Machine-learning estimates, not calculations

crystal; functional; remark; W_sep [J/m2]
rhombohedral PdCoO2 (01-15) grown on tetragonal Nb4N5 (001); estimated r²SCAN+rVV10; -; 2.41
cubic Pd3Sn (111) grown on hexagonal CuS (0001); estimated r²SCAN+rVV10; -; 1.58
cubic Co (111) grown on tetragonal CuGaS2 (101); estimated r²SCAN+rVV10; this method failed a lab check: work of separation; 1.96
P-3m1 La2O2S(0001) on P4/nmm BaHI(001); estimated r²SCAN+rVV10; -; 0.21
cubic Rh2P (110) grown on cubic ZnS (100); estimated r²SCAN+rVV10; this method failed a lab check: work of separation; 1.44
R-3m Y2C(0001) on R-3m Sr2NI(0001); estimated r²SCAN+rVV10; this method failed a lab check: work of separation; 0.47
tetragonal Zr5Te4 (110) grown on orthorhombic HfGe2 (010); estimated r²SCAN+rVV10; -; 1.68
Nb (110) on Nb2C (01−12) (anti-CdI2 type); estimated r²SCAN+rVV10; this method has passed no lab check, and failed one on pairs that react; 3.69
Fm-3m NdTe(100) on P42/mnm MgSb2O6(100); estimated r²SCAN+rVV10; this method failed a lab check: work of separation; 2.52
orthorhombic GeS (100) grown on cubic LiCl (100); estimated r²SCAN+rVV10; -; 0.27
I4/mmm MoSi2(110) on Fm-3m ZrC(100); estimated r²SCAN+rVV10; -; 2.58
cubic Rh (110) grown on hexagonal NbAu2 (10-10); estimated r²SCAN+rVV10; -; 5.99
Ce(001) on Al-ended Ti3AlC2(0001) (312 MAX structure); estimated r²SCAN+rVV10; this method has passed no lab check, and failed one on pairs that react; 2.56
cubic MgPd (110) grown on monoclinic Ga4GeO8 (20-1); estimated r²SCAN+rVV10; this method failed a lab check: work of separation; 0.95
Fm-3m K2O(111) on Fm-3m AgCl(100); estimated r²SCAN+rVV10; -; 0.42
monoclinic Ta2Se3 (10-1) grown on cubic Al (110); estimated r²SCAN+rVV10; -; 0.77
tetragonal AuI (001) grown on trigonal SrZn2P2 (0001); estimated r²SCAN+rVV10; -; 0.28
Sc(0001) on HfO2(100) (polar orthorhombic hafnia structure); estimated r²SCAN+rVV10; this method failed a lab check: a work of adhesion's change between two substrates; 2.44
cubic Ti3InN (100) grown on hexagonal Zn (0001); estimated r²SCAN+rVV10; -; 2.28
cubic Cu (111) grown on cubic ThRh3 (100); estimated r²SCAN+rVV10; -; 3.76
Mg(0001) on HfO2(101) (tetragonal zirconia structure); estimated r²SCAN+rVV10; this method failed a lab check: a work of adhesion's change between two substrates; 0.64
cubic Co2FeAl (100) grown on cubic InP (110); estimated r²SCAN+rVV10; this method failed a lab check: work of separation; 2.76
CuAu (101) on HfO2 (001) (tetragonal zirconia structure); estimated r²SCAN+rVV10; this method failed a lab check: a work of adhesion's change between two substrates; 0.85
hexagonal VB2 (10-11) grown on cubic TbMg (100); estimated r²SCAN+rVV10; -; 3.16